Rough figures, taken from calculations and perturbed at random

According to approximate HSE, a Si–F defect pair (SiHf–FO) in monoclinic hafnia has a complex binding energy for F_O[+] + Si_Hf[-] → (F_O–Si_Hf)[0] (positive if bound) of 0.29 eV.

At the approximate HSE level, a vacancy–Sn defect pair (VSi–SnGe) in zinc-blende Si₀.₅Ge₀.₅ (space group F-43m) (long-range-ordered alloy) (remark: Sn_Ge(0) can rearrange into a lower defect) shows a complex binding energy for Sn_Ge[0] + V_Si[+] → (Sn_Ge–V_Si)[+] (positive if bound) of 0.65 eV.

At the approximate HSE level, a Sc–F defect pair (ScZr–FO) in monoclinic zirconium dioxide (space group P2₁/c) shows a complex binding energy for F_O[+] + Sc_Zr[-] → (F_O–Sc_Zr)[0] (positive if bound) of 0.8 eV.

At the approximate HSE level, a N–Al defect pair (NSi–AlSi) in diamond cubic silicon (space group Fd-3m) shows a complex binding energy for Al_Si[-] + N_Si[0] → (Al_Si–N_Si)[-] (positive if bound) of 1.06 eV.

According to approximate HSE, a vacancy–F defect pair (VTi–FO) in antiferrodistortive STO (remark: sensitive to the host's soft mode; the perfect host can distort, which the reference lacks; the host may rearrange around F_O–v_Ti(+1); F_O–v_Ti can rearrange into a lower defect; the host may rearrange around v_Ti(0); v_Ti can rearrange into a lower defect) has a complex binding energy for Fermi level at the host's own trapped hole's level (positive if bound) of 0.24 eV.

According to approximate HSE, a Sr–La defect pair (SrHf–LaZr) in ordered Hf₀.₅Zr₀.₅O₂ (space group Pc) (long-range-ordered alloy) has a complex binding energy for La_Zr[0] + Sr_Hf[0] → (La_Zr–Sr_Hf)[0] (positive if bound) of 0.49 eV.

At the approximate HSE level, a Na–Ge defect pair (Naᵢ–Ge_Si) in α-quartz silica (space group P3₂21) (remark: the host may rearrange around Ge_Si–Na_i(-1); the host may rearrange around Na_i(-1)) shows a complex binding energy for Ge_Si[0] + Naᵢ[-] → (Ge_Si–Naᵢ)[-] (positive if bound) of 2.64 eV.

According to approximate HSE, the complex formed by a C self-interstitial and a substitutional vanadium impurity at the Si site in 4H-silicon carbide has a complex binding energy for vanadium_Si[0] + Cᵢ[+] → (vanadium_Si–Cᵢ)[+] (positive if bound) of 1.66 eV.

At the approximate HSE level, a vacancy–Na defect pair (VO–NaZn) in wurtzite zinc oxide (space group P6₃mc) (remark: a level of Na_Zn may be missing) shows a complex binding energy for Fermi energy at mid-gap (positive if bound) of 1.27 eV.

According to approximate HSE, N on Se's site next to O on Se's site in 2H-WSe2 (space group P63/mmc) has a complex binding energy for N_Se[-] + O_Se[0] → (N_Se–O_Se)[-] (positive if bound) of 0.42 eV.

At the approximate HSE level, a N–Al defect pair (NO–AlSc) in cubic scandia (remark: Al_Sc–N_O(+5) can rearrange into a lower defect; the host may rearrange around Al_Sc–N_O(+5)) shows a complex binding energy for Al_Sc[+] + N_O[4+] → (Al_Sc–N_O)[5+] (positive if bound) of 0.78 eV.

According to approximate HSE, a Na–Al defect pair (NaMg–AlMg) in rock-salt magnesium oxide has a complex binding energy for Al_Mg[+] + Na_Mg[-] → (Al_Mg–Na_Mg)[0] (positive if bound) of 0.65 eV.